A fitted model's guesses (not first-principles results).

BeCr2Te2Se2 (C2) was studied in ML-hybrid DFT (HSE06), where its birefringence Δn equals 0.13.
Within ML-r²SCAN + SOC, the potassium lutetium yttrium sulfide K4Lu3YS8 (R-3m) is found to have a VB spin splitting of 0.0 meV.
the titanium cobalt aluminum germanide Ti4Co8Al3Ge (R-3m) was studied in ML-DFT (r2SCAN), where its Poisson's ratio equals 0.24.
Ca3MnZn14Cu6 (P3m1) was studied in ML-DFT (r2SCAN), where its density of states at the Fermi level equals 0.37 per eV per atom.
V3Ge7 (C2/m) was studied in ML-DFT (r2SCAN), where its plasma frequency along the direction where it is highest equals 2.6 eV.
C10H15N9Zn (P-1) was studied in ML-r²SCAN + SOC, where its VB spin splitting equals 0.0 meV.
intermetallic Ti2NbNi9 (P4/mmm) was studied in ML-DFT (r2SCAN), where its bare conduction-electron plasma energy E_p equals 2.7 eV.
the lanthanum lutetium beryllium sulfide La3LuBeS7 (P63) was studied in ML-r²SCAN shifted to the HSE06 gap, where its birefringence Δn at 589 nm equals 0.024.
Within ML-DFT (r2SCAN), the zirconium cadmium nickel antimonide Zr3CdNiSb4 (Amm2) is found to have a reflectivity at the dip of 44 %.
Sr4Mg2In9Cu3 (Cm) was studied in ML-DFT (r2SCAN), where its Poisson's ratio equals 0.26.
Within ML-DFT (r2SCAN), the lanthanum nickel gallium phosphide La2Ni4GaP3 (P-4m2) is found to have a lowest Drude plasma frequency of 3.0 eV.
Te2Se3Br (P-1) was studied in ML-hybrid DFT (HSE06), where its predicted minimum vertical gap between the valence and conduction bands equals 1.3 eV.
Be4SeO7 (F-43m) was studied in ML-DFT (r2SCAN), where its birefringence Δn equals 0.00.
Within ML-DFT (r2SCAN), intermetallic Y3Mg3Ga2 (P-62m) is found to have a localized surface plasmon resonance quality factor −ε_1/ε_2 at 633 nm of 0.2.
Within ML-DFT (r2SCAN), Tl2(SeO3)2(SeO4) (P21/c) is found to have an elastic modulus (E) of 26 GPa.
Within ML-r²SCAN shifted to the HSE06 gap, Sr2LaTaO6 (P21/c) is found to have a refractive index at a wavelength of 589 nm of 2.0.
Within ML-DFT (r2SCAN), intermetallic HfZn2Al2 (I4/mmm) is found to have a wavelength at the reflectance minimum of 482 nm.
Within ML-DFT (r2SCAN), the sodium zirconium nitride NaZr2N3 (Cmcm) is found to have an electron m* (∥ c) of 0.4 mₑ.
Ag2Y2B2WO10 (P21/c) was studied in ML-DFT (r2SCAN), where its electron effective mass including polaronic renormalisation equals 6 mₑ.
alpha-Cu(NO3)2 was studied in ML-DFT (r2SCAN), where its θ_CW equals -32 K.
Within ML-r²SCAN + SOC, KRbCl2F8 (C2221) is found to have a coefficient α of the SOC-induced valence-band spin splitting of 0.053 eV Å.
Within ML-r²SCAN+rVV10, KNa4GeAs3 (Pnma) is found to have an average sound velocity of 2.5 km/s.
Within ML-DFT (r2SCAN), Li2PdAs2O7 (Imma) is found to have a phonon zero-point energy E_ZP of 76 meV atom⁻¹.
Within ML-r²SCAN shifted to the HSE06 gap, the cesium calcium indium arsenide Cs4CaIn2As4 (Pccm) is found to have an E_onset (direct absorption, α = 1/μm) of 1.6 eV.